ML estimates for materials that may not exist (not calculations)

Formula & Functional & Unrelaxed work of separation [J/m²] \\
\hline
In (101) contact to 1L PtSe$_2$ & ML-r2SCAN+rVV10 & 0.56 \\
Ag (100) contact to 1L HfS$_2$ & ML-r2SCAN+rVV10 & 0.78 \\
VS$_2$ contact to 1L SnS & ML-r2SCAN+rVV10 & 0.40 \\
monolayer PtS2 on Mg(0001) & ML-r2SCAN+rVV10 & 2.00 \\
monolayer MoS2 on NbS2 & ML-r2SCAN+rVV10 & 0.32 \\
monolayer SnSe on Ti3C2Cl2 & ML-r2SCAN+rVV10 & 0.28 \\
PtTe contact to 1L GeS & ML-r2SCAN+rVV10 & 0.35 \\
Ir (100) contact to 1L SnO & ML-r2SCAN+rVV10 & 2.82 \\